A fitted model's guesses for real and hypothetical materials (not first-principles results).

Within ML-r2SCAN+rVV10 with HSE06 band edges, ML PdSe2 in contact with TiC (100) (remark: this method failed a lab check) is found to have an n-type Schottky barrier of 0.9 eV.
ML WSSe (S side down) in contact with In (001) was studied in ML-r2SCAN+rVV10 with HSE06 band edges (remark: this method failed a lab check), where its n-type Schottky barrier equals 0.4 eV.
Within ML-r2SCAN+rVV10 with HSE06 band edges, ML WSi2N4 in contact with Au (111) (remark: this method failed a lab check) is found to have an n-type Schottky barrier of 1.6 eV.
ML WSe2 in contact with MoSi2 (110) was studied in ML-r2SCAN+rVV10 with HSE06 band edges (remark: this method failed a lab check), where its n-type Schottky barrier equals 0.6 eV.
monolayer Bi2Se3 on Pb(111) was studied in ML-r2SCAN+rVV10 with HSE06 band edges (remark: this method failed a lab check), where its n-type Schottky barrier equals -0.8 eV.
Within ML-r2SCAN+rVV10 with HSE06 band edges, ML SnS2 in contact with Ni (110) (remark: this method failed a lab check) is found to have an n-type Schottky barrier of 0.6 eV.
Within ML-r2SCAN+rVV10 with HSE06 band edges, monolayer WSi2N4 on Td-WTe2 (remark: this method failed a lab check) is found to have an n-type Schottky barrier of 1.6 eV.
Within ML-r2SCAN+rVV10 with HSE06 band edges, ML WSSe (Se side down) in contact with Ag (100) (remark: this method failed a lab check) is found to have an n-type Schottky barrier of 0.8 eV.
Within ML-r2SCAN+rVV10 with HSE06 band edges, ML MoS2 in contact with NbS2 (remark: this method failed a lab check) is found to have an n-type Schottky barrier of 1.7 eV.
Within ML-r2SCAN+rVV10 with HSE06 band edges, ML MoSe2 in contact with VSe2 (remark: this method failed a lab check) is found to have an n-type Schottky barrier of 1.3 eV.
ML Bi2Te3 in contact with Ag (100) was studied in ML-r2SCAN+rVV10 with HSE06 band edges (remark: this method failed a lab check), where its n-type Schottky barrier equals -0.8 eV.
monolayer PdSe2 on TiN(100) was studied in ML-r2SCAN+rVV10 with HSE06 band edges (remark: this method failed a lab check), where its n-type Schottky barrier equals 0.7 eV.